Q: What does ML-DFT-r2SCAN give for Sr$_{5}$Zn$_{6}$ [No. 65]?
A: The lateral contraction ratio ν is 0.342.

Task: estimate the ML-r2SCAN+rVV10 result for Cs$_{3}$Bi$_{2}$F$_{9}$ [No. 164].
Answer: lateral contraction ratio ν 0.304

Task: estimate the ML-DFT-r2SCAN result for Ca$_{3}$Te$_{2}$Cu$_{2}$Sb$_{4}$ [No. 164].
Answer: lateral contraction ratio ν 0.280

Q: What does ML-DFT-r2SCAN give for Hf$_{3}$SiC$_{2}$ [No. 194]?
A: The lateral contraction ratio ν is 0.210.

Task: estimate the ML-DFT-r2SCAN result for La$_{2}$Y$_{3}$ScMo$_{6}$N$_{18}$ [No. 15].
Answer: lateral contraction ratio ν 0.324

Task: estimate the ML-DFT-r2SCAN result for Sr$_{6}$Sc$_{3}$AlNi$_{8}$Au$_{2}$ [No. 187].
Answer: lateral contraction ratio ν 0.329

Task: estimate the ML-r2SCAN+rVV10 result for La$_{3}$CoTe$_{2}$ [No. 139].
Answer: lateral contraction ratio ν 0.280

Task: estimate the ML-DFT-r2SCAN result for YBe$_{2}$F$_{7}$ [No. 205].
Answer: lateral contraction ratio ν 0.299

Q: What does ML-DFT-r2SCAN give for NiAgPd [P-6m2]?
A: The lateral contraction ratio ν is 0.358.

Task: estimate the ML-DFT-r2SCAN result for Na$_{2}$Cr$_{2}$O$_{7}$ [No. 2].
Answer: lateral contraction ratio ν 0.290

Task: estimate the ML-DFT-r2SCAN result for CaMg$_{9}$Se$_{3}$ [No. 166].
Answer: lateral contraction ratio ν 0.295

Task: estimate the ML-r2SCAN+rVV10 result for Sr$_{3}$Tm$_{10}$Sc$_{6}$Bi$_{12}$ [No. 164].
Answer: lateral contraction ratio ν 0.255